Approximate values: calculated results with some random noise added.

Result for Fddd RuAl2(101) on Pbcm TlF(100), approximate r2SCAN+rVV10 with HSE06 band edges level, valence offset (film less substrate): about 2.76 eV.
Result for a complex of substitutional Al and substitutional Mg in cubic diamond (C), approximate hybrid DFT (HSE06) level, transition level below conduction band (+1/0): 4.16 eV.
The approximate dielectric-dependent hybrid + SOC value of the hole barrier from the first layer into the second for KTa0.5Nb0.5O3/BiInO3 on KTaO3(001) is about -0.88 eV.
The approximate hybrid DFT (HSE06) number for the binding energy (positive if they attract) (between neutral defects) of S on C's site next to interstitial C in C (Fd-3m) (remark: the host may rearrange around S_C–C_i(0)) is 5.38 eV.
The segregation energy per defect obtained with approximate DFT (r2SCAN) for a (101̄1) grain boundary of ruthenium whose interstitial holes 2 and 3 are both filled by O is about -1.9 eV.
Approximate DFT (r2SCAN) predicts the lowest energy found relative to the nearest pair (charge 0, 3.23 Å apart) for a complex of N-site C and Si-site P in sinoite (Si₂N₂O) to be about 1.32 eV.
In this work, the migration barrier (within the (0 0 1) plane) for Cuᵢ diffusion in tetragonal SnO (singly positive) at the approximate DFT (r2SCAN) level is about 0.94 eV.
The approximate HSE06 + SOC functional places the hole barrier from the first layer into the second for the InₓGa₁₋ₓAs (x = 0.0625)/ZnₓMg₁₋ₓSe (x = 0.6875) heterojunction, strained to GaAs (110) at about 1.48 eV.
Next is ML PtSe₂/Hf(0001) (remark: this method failed a lab check: a barrier's change between two contacts, against spectra), where approximate r2SCAN+rVV10 with HSE06 band edges puts the electron barrier at 1.3 eV.
Applied to amorphous Sc0.7Al0.3O0.91N0.39 on GaN (remark: a learned potential made the glass), approximate r2SCAN with hybrid band edges gives the hole barrier as -0.41 eV.
In approximate DFT (r2SCAN), the top of the highest hop in which the guest moves associated with La migration by the vacancy mechanism in Al2O3 (R-3c, corundum, on Al's site, paired with a vacancy of Al, charge -3) (remark: The lowest form has the vacancy as far from the guest as the definition allows, so they may repel, and be kept together only by the definition) is 2.3 eV.
The table lists the approximate HSE06 + SOC hole barrier from the first layer into the second for the Si₁₋ₓGeₓ (x = 0.25)/Si₁₋ₓSnₓ (x = 0.125) heterojunction, strained to Si (110) as about -0.18 eV.
The approximate r2SCAN with hybrid band edges result for the electron barrier of an a-Si₀.₇Sn₀.₃O₂ gate dielectric on GaN (remark: a learned potential made the glass; this method failed a lab check: barrier for electrons) is about 1.10 eV.
Property: electron barrier from the first layer into the second; system: MgS/Al0.1875Ga0.8125As on GaAs(110) (remark: this method failed a lab check: barrier for electrons); approximate HSE06 + SOC value: -0.22 eV.
The value we adopt for the approximate hybrid DFT (HSE06) transition level above valence band (+1/0) of a complex of Hf-site Y and H in an interstitial position in monoclinic HfO₂ is about 0.78 eV.
Approximate DFT (r2SCAN) puts the unrelaxed work of separation for crystalline AgCd on top of a-HfSiO₄ (remark: a learned potential made the glass) at 0.6 J/m².
